Task: estimate the ML-r2SCAN+rVV10 result for K1 Rh2 Sb2 (#129).
Answer: estimated band gap 0.00 eV

Task: estimate the ML-r2SCAN result for Fr2 O12 Te3 Ti1 (#166).
Answer: shear modulus 88 GPa

Task: estimate the ML-r2SCAN result for O14 P2 Pb3 Te1 Zn3 (#150).
Answer: shear modulus 29.3 GPa

Task: estimate the ML-r2SCAN+rVV10 result for the Fr_F–F_Fr double antisite in F6 Fr2 K1 Sc1 (#225) (charge: 0).
Answer: energy to exchange two nearby atoms 6.13 eV

Q: What does ML-r2SCAN give for the Pd_Ti–Ti_Pd double antisite in Pd1 Ti1 (#129) (charge: 0)?
A: The energy to exchange two nearby atoms is 1.43 eV.

Task: estimate the ML-r2SCAN with HSE06 band edges result for Al vacancy in GaAlO3 (R32) (in the growth that favours it most) (remark: further charges may be stable).
Answer: formation energy with Fermi level in mid gap 2.93 eV

Q: What does ML-r2SCAN+rVV10 give for the interface between nickel (111) and rhenium diboride (10−10) (remark: this method failed a lab check)?
A: The work of separation is 4.88 J/m².

Q: What does ML-HSE06 give for a substitutional Cu impurity at the Mg site in Ba1 Mg1 Te4 Zr1 (#82) (remark: further charges may be stable)?
A: The transition level above valence band (0/-1) is 0.44 eV.